Estimates for ideal, clean interfaces

niobium-germanium(100)/CaTi$_{2}$O$_{4}$(001) by ML-estimated r2SCAN+rVV10 => ideal work of separation 2.25 J/m²